formula  space group  system  method  remark  result
MgPt2Si  #63  -  ML-r2SCAN, quasi-harmonic to first order  -  r²SCAN orientation-averaged coefficient of linear thermal expansion at 300 K 11.7 ppm/K
Ga2RhAu2  #148  -  ML-r²SCAN  -  predicted band gap Eg 0.00 eV
CuMg2InS4  #121  magnesium-site aluminum (Al_Mg)  ML-HSE  further charges may be stable  (0/+) CTL above the VBM 2.37 eV
SnV3O8  #1  (-111) slab, from the bulk band edges  ML-r²SCAN  -  ionisation energy 5.88 eV
Bi11GaF36  C2  -  ML-HSE  -  predicted band gap Eg 6.49 eV
amorphous hafnium barium oxide (Ba/(Hf+Ba) = 0.16)  -  -  ML-r2SCAN with HSE06's shift  a learned potential made the glass; this method failed a lab check  predicted optical gap E_opt from Tauc extrapolation 5.52 eV
Ti3Ga2C  #213  (110) slab  ML-r²SCAN  -  surface energy γ 1.96 J m⁻²
Au4Tl2Sb  P-1  (-111) surface  ML-r²SCAN  -  work function Φ 4.17 eV
Bi2SeS2  #150  selenium-site zirconium (Zr_Se)  ML-DD-RSH-CAM  further charges may be stable  (-/0) CTL above the VBM 1.35 eV
Tl2Ge2O7  #12  (110) slab  ML-r²SCAN  -  ionisation energy 7.55 eV
amorphous Ni46Nb39B15 oxide  -  -  ML-r2SCAN+rVV10  a learned potential made the glass  Young's modulus 83 GPa
MnCo2Ge2  #164  (0001) slab  ML-r²SCAN  -  surface energy γ 1.18 J m⁻²
amorphous Ta51Ba21Nb15Ti13 oxide  -  -  ML-r2SCAN+rVV10  a learned potential made the glass  Young's modulus 73 GPa
Ba3TiTa4O15  #7  -  ML-r2SCANh  -  enthalpy of formation -3.34 eV/atom
TaCuZnSi  #160  -  ML-r²SCAN  -  rigidity modulus 67 GPa
UOs8Al4  #139  (114) slab  ML-r²SCAN  -  work function Φ 4.67 eV